Surrogate-model predictions

When Hf(0001) on WO2(100) (tugarinovite structure) is calculated with ML-estimated r²SCAN+rVV10 (remark: this method has passed no lab check, and failed one on pairs that react), the work of separation is 3.43 J/m².
We ran ML-estimated r²SCAN+rVV10 on P63mc Ru7B3(0001) on Pnma TiSi(001) and found that its work of separation is 5.1 J/m².
We ran ML-estimated r²SCAN+rVV10 on Ag3Sn (001) on a CrB (021) substrate and found that its work of separation is 3.3 J/m².
When VNi3 (001) on a GaAs (100) substrate is calculated with ML-estimated r²SCAN+rVV10 (remark: this method failed a lab check: work of separation), the work of separation is 3.33 J/m².
When V3Sn (100) on a PdHg (101) substrate is calculated with ML-estimated r²SCAN+rVV10, the work of separation is 2.49 J/m².
When Ba3As2O8 (0001) on a monoclinic HfZrO4 (102) [ferroelectric hafnia (210)] substrate is calculated with ML-estimated r²SCAN+rVV10, the work of separation is 0.84 J/m².
We ran ML-estimated r²SCAN+rVV10 on the Ni (111)–GeO2 (101) (rutile type) interface (remark: this method failed a lab check: a work of adhesion's change between two substrates) and found that its work of separation is 1.93 J/m².
When Ti6O (0001) on a GaSb (110) substrate is calculated with ML-estimated r²SCAN+rVV10 (remark: this method failed a lab check: work of separation), the work of separation is 2.48 J/m².
We ran ML-estimated r²SCAN+rVV10 on Pnma Pt2Ge3(001) on P63/mmc YSF(0001) (remark: this method failed a lab check: work of separation) and found that its work of separation is 0.58 J/m².
We ran ML-estimated r²SCAN+rVV10 on Fm-3m TmN(100) on R-3m RbDyO2(10-14) and found that its work of separation is 1.05 J/m².
When I-4 BAsO4(100) on F-43m CdTe(110) is calculated with ML-estimated r²SCAN+rVV10, the work of separation is 0.41 J/m².
We ran ML-estimated r²SCAN+rVV10 on C2/m TiO(001) on I4/mcm CuAl2(110) and found that its work of separation is 1.95 J/m².
When Po (100) on a CaF2 (110) substrate is calculated with ML-estimated r²SCAN+rVV10 (remark: this method failed a lab check: work of separation), the work of separation is 0.25 J/m².
When Pm-3m BaMoO3(110) on Cc Ga2Se3(010) is calculated with ML-estimated r²SCAN+rVV10 (remark: this method failed a lab check: work of separation), the work of separation is 1.07 J/m².
When Pm-3m BaNbO3(100) on I-42d MgGeAs2(100) is calculated with ML-estimated r²SCAN+rVV10 (remark: this method failed a lab check: work of separation), the work of separation is 1.65 J/m².
We ran ML-estimated r²SCAN+rVV10 on LaOBr (001) on a NiO (100) substrate and found that its work of separation is 0.48 J/m².